{"formula": "AuPd2Se2", "sg": "Ibam", "case": "(170) surface plane", "xc": "ML-r2SCAN", "DFT-r2SCAN OOH adsorption energy [eV]": 4.27}
{"formula": "Mn2C", "sg": "Pnnm", "case": "(101) surface plane", "xc": "ML-RPBE", "DFT-RPBE adsorption energy E_ads of H [eV]": -0.23}
{"formula": "Fe3Ir8", "sg": "I-43d", "case": "(321) surface", "xc": "ML-r2SCAN", "meta-GGA (r2SCAN) adsorption energy for *F [eV]": -0.51}
{"formula": "BZrN", "sg": "Cmmm", "case": "(100) surface plane", "xc": "an ML model of the study of adsorption in HSE06 (starting from r2SCAN's structures)", "E_ads(F) from HSE06 [eV]": -2.01}
{"formula": "Sc2AuGa", "sg": "P4/mmm", "case": "(101) surface", "xc": "an ML model of the study of adsorption in HSE06 (starting from r2SCAN's structures)", "E_ads(H) from HSE06 [eV]": -0.76}
{"formula": "Ti3Si", "sg": "Pmmn", "case": "(010) surface plane", "xc": "ML-RPBE", "DFT-RPBE adsorption energy E_ads of N [eV]": -2.78}
{"formula": "V5Se8", "sg": "C2/m", "case": "(11-1) surface plane", "xc": "an ML model of the study of adsorption in HSE06 (starting from r2SCAN+rVV10's structures)", "E_ads(O) from HSE06 [eV]": 0.59}
{"formula": "orthorhombic indium orthovanadate", "case": "(110) surface plane", "xc": "an ML model of the study of adsorption in HSE06 (starting from r2SCAN+rVV10's structures)", "E_ads(S) from HSE06 [eV]": 1.13}
{"formula": "MnFeB2", "sg": "Pmc21", "case": "(010) surface plane", "xc": "an ML model of the study of adsorption in HSE06 (starting from r2SCAN's structures)", "E_ads(F) from HSE06 [eV]": -0.59}
{"formula": "Cu4RuS4", "sg": "I-42m", "case": "(102) surface plane", "xc": "an ML model of the study of adsorption in HSE06 (starting from r2SCAN's structures)", "E_ads(H) from HSE06 [eV]": -0.33}
{"formula": "Li4Sm3Ge4", "sg": "Immm", "case": "(013) surface", "xc": "ML-RPBE", "ΔE_CH3* (RPBE) [eV]": 0.36}
{"formula": "NiCuSi", "sg": "P-62m", "case": "(0001) surface plane", "xc": "ML-r2SCAN", "DFT-r2SCAN H2O adsorption energy [eV]": -0.54}
{"formula": "HgCd2MgTe4", "sg": "P-4m2", "case": "(001) surface", "xc": "an ML model of the study of adsorption in HSE06+D4 (starting from r2SCAN's structures)", "adsorption energy ΔE_H calculated with HSE06+D4 [eV]": 1.55}
{"formula": "TcCuAs", "sg": "Pnma", "case": "(112) surface", "xc": "ML-RPBE", "ΔE_CO* (RPBE) [eV]": -1.73}
{"formula": "Na2Pt3Sb", "sg": "P4332", "case": "(310) surface plane", "xc": "an ML model of the study of adsorption in HSE06+D4 (starting from r2SCAN's structures)", "adsorption energy ΔE_Cl calculated with HSE06+D4 [eV]": -1.85}
{"formula": "RuTaC2", "sg": "R-3m", "case": "(10-14) surface plane", "xc": "an ML model of the study of adsorption in HSE06+D4 (starting from r2SCAN's structures)", "adsorption energy ΔE_O calculated with HSE06+D4 [eV]": 0.17}